1. amorphous Ni61In30W9: ML-r2SCAN meta-GGA (remark: a learned potential made the glass; the modulus is about 15% above a fully relaxed glass's) elastic modulus 90 GPa
2. glassy germanium-tellurium-selenium-sulfur (29 at.% Ge, 36 at.% Te, 13 at.% Se and 22 at.% S): ML-r2SCAN+rVV10 (remark: a learned potential made the glass) elastic modulus 19.0 GPa
3. glassy Y-Zr-Si-O (cation ratio Y:Zr:Si = 41:32:27): ML-r2SCAN+rVV10 (remark: a learned potential made the glass) elastic modulus 110 GPa
4. glassy germanium-antimony-tellurium (42 at.% Ge, 16 at.% Sb and 42 at.% Te): ML-r2SCAN+rVV10 (remark: a learned potential made the glass) elastic modulus 31.1 GPa